According to ML-r2SCAN+U, VIn$_4$SbTeMoO$_{16}$ in C2/c has an average electron effective mass of 3 m_e.

At the ML-r2SCAN+rVV10 level, Ag$_3$K$_6$PoTe$_2$Se$_6$Cl$_3$ in P2$_1$ shows an incompressibility of 22 GPa.

According to ML-HSE06 hybrid DFT, Si$_{0.89}$Al$_{0.11}$O$_x$N$_y$ glass (N/(N+O) = 0.09) (remark: a learned potential made the glass) has a predicted electronic gap counting tail states of 5.4 eV.

At the ML-r2SCAN meta-GGA level, Ni$_9$Co$_7$ in P4/mmm shows a modulus of rigidity of 105 GPa.

At the ML-r2SCAN meta-GGA level, La$_3$NaSiS$_3$ in I4$_1$32 shows an electronic dielectric permittivity ε$_{el}$ (r2SCAN meta-GGA) of 12.

According to ML-r2SCAN+rVV10, the ZrSiTe/1L-BiOBr contact has an unrelaxed interfacial cleavage energy of 0.2 J m-2.

At the ML-r2SCAN meta-GGA level, Tl$_4$Co$_7$La$_3$ in C2/m shows a modulus of rigidity of 27 GPa.

At the ML-r2SCAN with HSE06 band edges level, the Fe$_{Mg}$ defect in ordered Mg$_{4.5}$Zn$_{0.5}$BeS$_6$ in P$\bar{1}$ (in the growth that favours it most) (remark: further charges may be stable) shows a defect formation energy E^f for a mid-gap Fermi level of 0.4 eV.

According to ML-r2SCAN+rVV10, SnAuCsSe$_3$ in C2/m has a m$_h$* of 1.0 m_e.

At the ML-r2SCAN meta-GGA level, K2Cu2ZrS4 in C2/m shows an average electron effective mass of 0.6 m_e.

According to ML-r2SCAN meta-GGA, Co$_8$Ru in I4/mmm has a plasma energy ħω_p of 5.9 eV.

According to an ML model of a learned potential, Sr$_{0.51}$Si$_{0.27}$Ta$_{0.22}$O$_{1.6}$ glass has a ρ of 4.9 g/cm³.

At the ML-r2SCAN meta-GGA level, an amorphous SiO$_2$/HfO$_2$ gate stack with 50% Mg–50% Sr oxide dipole layer (remark: a learned potential made the glass; this method failed a lab check; the HfO2 is largely crystalline) shows a threshold-voltage change (ΔV$_{TH}$) of -0.82 V.

According to ML-r2SCAN with HSE06 band edges, Co2Si on AlGaN2(10-10) (remark: this method failed a lab check) has an E$_c$ − E$_F$ at the interface of 1.9 eV.

At the ML-r2SCAN+rVV10 level, the TiN(100)/1L-WS$_2$ contact shows an unrelaxed interfacial cleavage energy of 0.7 J m-2.

At the ML-r2SCAN meta-GGA level, La2CoZn8 in Pa-3 shows a modulus of rigidity of 32 GPa.

According to an ML model of the study of adsorption in HSE06 (starting from r2SCAN's structures), the (10-14) surface of BaSr3Ti4Al8O24 in R-3 has an E$_{ads}$ of H$_2$O (HSE06) of -1.1 eV.

At the ML-r2SCAN meta-GGA level, Zn and Pd on each other's sites in Pd2Zn in Pnma (charge: 0) shows an E$_f$ (close antisite pair) of 1.0 eV.

According to ML-r2SCAN+rVV10, amorphous Sb31Ge18S31Te20 (remark: a learned potential made the glass) has a Young's modulus (Y) of 24 GPa.

At the ML-r2SCAN meta-GGA level, In$_3$Au$_2$ in Cmm2 shows a formation energy from the elements of -0.2 eV/atom.

According to ML-r2SCAN+rVV10, the (21-31) surface of CsGa3Th3Te3 in R3 has an electron work function of 3.3 eV.

At the ML-r2SCAN meta-GGA level, the AlZnGeN$_3$(0001) surface in P$\bar{3}$1c (from the bulk band edges) shows an ionisation energy of 5.2 eV.

At the ML-r2SCAN with HSE06 band edges level, the N$_{O}$ defect in orthorhombic perovskite strontium hafnium oxide in Pnma (in the growth that favours it most) (remark: further charges may be stable) shows a defect formation energy E^f for a mid-gap Fermi level of 1.2 eV.

At the ML-r2SCAN meta-GGA level, the (111) surface of DyNb2InO8 in P-1 (from the bulk band edges) (remark: 4f levels left out) shows an ionisation energy of 7.5 eV.